Estimates, from a fitted model

For each compound: ML-estimated thermal conductivity κ [W/(m K)]; ML-estimated characteristic Debye temperature [K]; ML-estimated highest phonon frequency [cm⁻¹]
Ag$_2$BaSnTe$_4$: 0.480, 142, 188
Hf$_2$Sb$_3$Ir$_4$: 5.7, 252, 221
SbAs$_2$ClF$_{18}$: 1.16, 178, 911
KCdBi: 1.34, 144, 136
Pd2Sn: 27.3, 215, 198
NiSbOCl$_2$: 1.56, 232, 653
CsTl$_2$AgBiH$_7$: 0.84, 149, 1552
Si$_3$P$_4$Pd: 9.0, 485, 519
dipotassium diselenide: 1.10, 188, 248
LiIn$_{0.97}$Al$_{0.03}$S$_2$: 5.1, 289, 411
Co$_{1.76}$CuS$_4$Sn$_{0.24}$: 3.90, 357, 394
Hg2KAlS4: 0.57, 179, 484
NaMgN: 6.6, 591, 505
Zn$_{0.2}$Co$_{0.8}$Ti$_2$O$_5$: 2.68, 574, 792
Ba6Eu2Ti4O17 (P63/mmc): 2.16, 389, 762
LaCe$_6$ScO$_{12}$: 2.20, 379, 587
Eu$_{1.88}$Sr$_{0.12}$SO$_2$: 3.04, 314, 431
Ba$_7$H$_{12}$Br$_2$: 1.81, 240, 1036
Ge2PdS6: 13.4, 240, 415
SrFe$_2$As$_{0.74}$P$_{1.26}$: 3.87, 345, 370
InSn$_3$Ge: 23.4, 163, 152
Al0.7B0.3N: 19.9, 1017, 991
Er$_2$Yb$_2$Lu$_2$Ge$_6$O$_{21}$: 3.58, 422, 910
Dy$_3$W$_{0.2}$Nb$_{0.8}$O$_7$ (Fm$\bar{3}$m): 1.07, 424, 852